Estimates for ideal, clean interfaces

According to ML-estimated r²SCAN+rVV10, R-3m Ti8C5(0001) on P6/mmm YGa2(10-11) has an ideal work of separation of 3.18 J/m^2.

At the ML-estimated r²SCAN+rVV10 level, cubic LaZn(110) deposited on orthorhombic K₂PtS₂(001) (remark: this method failed a lab check: work of separation) shows an ideal work of separation of 0.62 J/m^2.

According to ML-estimated r²SCAN+rVV10, Fm-3m Co2FeAl(111) on Im-3m W(111) has an ideal work of separation of 5.09 J/m^2.

According to ML-estimated r²SCAN+rVV10, orthorhombic CoB(210) deposited on tetragonal BaTe₃(001) (remark: this method failed a lab check: work of separation) has an ideal work of separation of 1.04 J/m^2.